Learned estimates of DFT results for materials that may not exist.

Within ML-DFT (r2SCAN), WCoPd2(1 1 2) surface in I4/mmm is found to have a surface energy of 2.05 J/m².
Within ML-hybrid DFT (HSE06), Ba2Hf3O6(O2) in C2/m is found to have an energy of formation of -3.44 eV per atom.
Within ML-hybrid DFT (HSE06), Bi2BAlO6 in R3 is found to have a predicted band gap of 4.11 eV.
Within ML-DFT (r2SCAN), a neutral vacancy on the yttrium sublattice in Y6Mg4Sc20Sb3Ir4 in Cmmm (Y-rich conditions) is found to have a defect formation energy of 1.55 eV.